a-Al2O3 with a crystalline Ta3MoC4 overlayer, with 4.5 interfacial O atoms per nm²; ML-r2SCAN (remark: a learned potential made the glass); unrelaxed W_ad: 2.42 J/m^2
a-Se-As-Te (12 at.% As and 7 at.% Te, balance Se); ML-r2SCAN+rVV10 (remark: a learned potential made the glass); modulus of elasticity in tension: 13.0 GPa
Ba2CaBN3 (P-1), (1 0 1) face, from the bulk band edges; ML-r2SCAN; valence band maximum below the vacuum level: 1.73 eV
VZn3 on CdSe(0001); ML-r2SCAN with HSE06 band edges (remark: this method failed a lab check); n-type SBH: -0.22 eV
Ti6IrPd (Pm-3), (1 0 0) face; ML-r2SCAN; WF: 3.76 eV
Sr2MgZrSiO7 (P2_1/c); ML-r2SCAN; ε_inf: 3.38
Ba2CaSO6 (C2/m), (2 0 -1) face, from the bulk band edges; ML-HSE06; valence band maximum below the vacuum level: 4.26 eV
orthorhombic Cu3Sn(021) on top of rhombohedral TeO3(01-12); ML-r2SCAN+rVV10 (remark: this method failed a lab check); work of separation (WoS): 2.77 J/m^2
CaYON (Pbcm); ML-HSE06; estimated bandgap energy: 2.45 eV
CaMg3O4 (Imm2), substitutional Zn impurity at the Mg site, in the growth environment that most promotes this defect; ML-r2SCAN with HSE06 band edges (remark: further charges may be stable); energy of defect formation with the Fermi level at the gap centre: -0.01 eV
PtAuGa2 (P-3m1), (0001) face; ML-BEEF-vdW, on RPBE's structures; E_ads(H) from BEEF-vdW: 0.14 eV
CuTc2O8 (P-1); ML-r2SCAN+rVV10; electron band mass: 14.9 m_0
Sn3BiSe4 (P4/mmm), (1 0 0) face; ML-r2SCAN; WF: 4.22 eV
single-layer arsenene in contact with Sn(101); ML-r2SCAN+rVV10 with HSE06 band edges (remark: this method failed a lab check); n-type SBH: 0.70 eV
orthorhombic LaAsTe(001)/orthorhombic ZrO2(100) interface; ML-r2SCAN+rVV10 with HSE06 band edges; E_v(LaAsTe) - E_v(ZrO2): 4.20 eV
Ta10Ti2Mn8Pd (P4/mmm); ML-PBEsol + SOC; bulk resistivity at room temperature: 24.4 μΩ·cm
C14H12CdN8S2 (P-1); ML-r2SCAN+rVV10; hole effective mass: 8.0 m_0
ZnSe/ZnCdSe (Zn content 87.5%) interface on GaAs(110); ML-HSE06 + SOC (remark: this method failed a lab check); E_v(ZnSe) - E_v(Zn0.875Cd0.125Se): -0.07 eV
AlB12C2 (P4_2/m); ML-r2SCAN; hole effective mass: 0.99 m_0
Ag2Te4O11 (P-1), (0 1 0) face, from the bulk band edges; ML-r2SCAN; valence band maximum below the vacuum level: 6.33 eV
Hg11Cd4BeTe16 (I-42m), (2 1 3) face; ML-r2SCAN; surface energy σ: 0.21 J/m^2
a-Se-Ga (18 at.% Ga, balance Se); an ML model of a learned potential; mass density: 4.31 g/cc
monoclinic Ta2Te3(20-1) on top of orthorhombic LaGaO3(110); ML-r2SCAN+rVV10 (remark: this method failed a lab check); work of separation (WoS): 0.35 J/m^2
cubic InTe(111)/orthorhombic Bi2TeO6(111) stack; ML-r2SCAN+rVV10 with HSE06 band edges (remark: this method failed a lab check); n-type SBH: 0.21 eV